# ML estimates (not first-principles results)

formula & space group & functional & phonon free energy F$_{ph}$(1000 K) [meV per atom] \\
\hline
Li14Al3Ge3Bi2Se7 & Cc & ML-r2SCAN+rVV10 & -347 \\